Machine-learning estimates for real and hypothetical materials:

compound; method; remark; work of separation [J m⁻²]
Bi(0001) on LaOBr(001) (matlockite structure); ML-r²SCAN+rVV10; this method failed a lab check; 0.22